- Ga₂Hg₂S₅(1 1 0) in C2, from the bulk band edges: ML-HSE06 hybrid DFT ionisation energy 6.68 eV
- Ru₃PbO₆ in Cmmm: ML-HSE06 hybrid DFT estimated band gap 0.00 eV